Neither calculated nor measured, every value below is a machine-learned model's estimate of what the named method would find. Some random noise has been added.

The short answer is that the surrogate r²SCAN+rVV10 relaxed work of separation for Sn(100) on LiNbO3(11-20) with 2.4e14 atoms/cm² of S trapped beneath the film (remark: this method failed a lab check: a work of adhesion's change between two substrates) is 0.3 J/m².
The work of separation (relaxed, with the impurity staying on whichever surface gives the lower energy) obtained with surrogate r²SCAN for the NiAl(110)/VB(101) interface with an amount of P equivalent to 3/4 ML (remark: not checked against measurements) is 0.8 J/m².
The predicted best-site segregation energy for the VSn2/Ge(111) heterointerface hosting the In-on-Ge substitution (remark: an idealized interface), using surrogate r²SCAN, is about -0.79 eV.
Surrogate r²SCAN+rVV10 puts the work of separation for Tl(0001) on LiTaO3(10-10) with 4.3 atoms/nm² of N where the two meet (remark: this method failed a lab check: a work of adhesion's change between two substrates) at 0.6 J/m².
The surrogate HSE06 value of the binding energy of the complex (positive means attraction) for neutral pair from neutral constituents for the Ni$_{\mathrm{i}}$-Cu$_{\mathrm{i}}$ associate in diamond cubic silicon is 0.9 eV.
